Surrogate-model predictions

| crystal | case | functional | migration barrier [eV] |
|---|---|---|---|
| wurtzite ZnO | interstitially diffusing Ru carrying total charge +4 | ML-predicted HSE06 | 1.63 |